Estimates from a network trained on simulations for real and hypothetical materials (not first-principles results)

Ni(111) deposited on LaAlO3(10−14) (rhombohedral perovskite type); ML-r2SCAN+rVV10 with HSE06 band edges; n-type Schottky barrier height 1.67 eV
Sb(0001) deposited on SrSnO3(001) (orthorhombic perovskite type); ML-r2SCAN+rVV10 with HSE06 band edges; n-type Schottky barrier height 0.26 eV
Zn(0001) deposited on SnO(001) (litharge type); ML-r2SCAN+rVV10 with HSE06 band edges; n-type Schottky barrier height -0.27 eV
Ru(0001) deposited on CaO(110) (rock salt type); ML-r2SCAN+rVV10 with HSE06 band edges; n-type Schottky barrier height 2.23 eV
Sr(001) deposited on Ga2O3(100) (β-gallia structure); ML-r2SCAN+rVV10 with HSE06 band edges; n-type Schottky barrier height -0.28 eV
Pd(111) on ScN(001) (rock salt structure); ML-r2SCAN+rVV10 with HSE06 band edges; n-type Schottky barrier height 0.20 eV
NiAl(110) on NaCl(110) (rock salt structure); ML-r2SCAN+rVV10 with HSE06 band edges; n-type Schottky barrier height 3.05 eV
Mo(110) deposited on BeAl2O4(100) (olivine type); ML-r2SCAN+rVV10 with HSE06 band edges; n-type Schottky barrier height 4.62 eV
RuAl(110) on SiO2(0001) (quartz structure); ML-r2SCAN+rVV10 with HSE06 band edges; n-type Schottky barrier height 2.49 eV
Rh(111) deposited on V2O5(001) (shcherbinaite type); ML-r2SCAN+rVV10 with HSE06 band edges; n-type Schottky barrier height 0.49 eV
Ga(010) deposited on LiYF4(112) (scheelite type); ML-r2SCAN+rVV10 with HSE06 band edges; n-type Schottky barrier height 4.12 eV
CuZn(110) deposited on ZrO2(001) (tetragonal zirconia structure); ML-r2SCAN+rVV10 with HSE06 band edges; n-type Schottky barrier height 1.11 eV
Pd(111) deposited on HfO2(210) (polar orthorhombic hafnia structure); ML-r2SCAN+rVV10 with HSE06 band edges; n-type Schottky barrier height 3.38 eV
Ni(111) deposited on CuAlO2(01−12) (delafossite type); ML-r2SCAN+rVV10 with HSE06 band edges; n-type Schottky barrier height 1.84 eV
Pt3Sn(111) deposited on HfO2(101) (tetragonal zirconia structure); ML-r2SCAN+rVV10 with HSE06 band edges; n-type Schottky barrier height 2.87 eV
Au(111) deposited on BaO(110) (rock salt type); ML-r2SCAN+rVV10 with HSE06 band edges; n-type Schottky barrier height 1.78 eV
Sb(0001) on CaSnO3(001) (orthorhombic perovskite structure); ML-r2SCAN+rVV10 with HSE06 band edges; n-type Schottky barrier height 0.80 eV
Al(001) deposited on ZrO2(−111) (baddeleyite structure); ML-r2SCAN+rVV10 with HSE06 band edges; n-type Schottky barrier height 1.10 eV
RuAl(110) deposited on Al2O3(11−20) (corundum structure); ML-r2SCAN+rVV10 with HSE06 band edges; n-type Schottky barrier height 3.40 eV
Cr(110) deposited on SnO(001) (litharge type); ML-r2SCAN+rVV10 with HSE06 band edges; n-type Schottky barrier height -0.18 eV
Co(0001) deposited on Y2Si2O7(111) (thortveitite type); ML-r2SCAN+rVV10 with HSE06 band edges; n-type Schottky barrier height 2.46 eV
CuPd(110) deposited on LaAlO3(10−14) (rhombohedral perovskite type); ML-r2SCAN+rVV10 with HSE06 band edges; n-type Schottky barrier height 1.97 eV
Ni(001) deposited on Ta2O5(110) (B-type pentoxide type); ML-r2SCAN+rVV10 with HSE06 band edges; n-type Schottky barrier height 1.72 eV
Pt(001) on YOF(0001) (rhombohedral oxyfluoride structure); ML-r2SCAN+rVV10 with HSE06 band edges; n-type Schottky barrier height 4.26 eV
Zn(0001) on BeAl2O4(100) (olivine structure); ML-r2SCAN+rVV10 with HSE06 band edges; n-type Schottky barrier height 4.48 eV
Mo(110) deposited on Na2O(110) (antifluorite type); ML-r2SCAN+rVV10 with HSE06 band edges; n-type Schottky barrier height 0.11 eV
W(110) on SrO(001) (rock salt structure); ML-r2SCAN+rVV10 with HSE06 band edges; n-type Schottky barrier height 1.49 eV
Rh(111) deposited on CaSnO3(001) (orthorhombic perovskite type); ML-r2SCAN+rVV10 with HSE06 band edges; n-type Schottky barrier height 1.06 eV
Ga(010) deposited on WO3(001) (monoclinic tungsten trioxide type); ML-r2SCAN+rVV10 with HSE06 band edges; n-type Schottky barrier height 0.07 eV
Ca(001) deposited on MgO(110) (rock salt type); ML-r2SCAN+rVV10 with HSE06 band edges; n-type Schottky barrier height 2.05 eV
Ba(110) on ThO2(110) (fluorite structure); ML-r2SCAN+rVV10 with HSE06 band edges; n-type Schottky barrier height 1.42 eV
Pb(001) deposited on AlF3(10−10) (rhombohedral trifluoride type); ML-r2SCAN+rVV10 with HSE06 band edges; n-type Schottky barrier height 1.67 eV